# Estimates from a network trained on simulations for real and hypothetical materials

| Compound | Symmetry | Theory | ε″ (interband, 1 eV) |
|---|---|---|---|
| cubic MnPtCuZn | F-43m, #216 | ML-r2SCAN | 34.1 |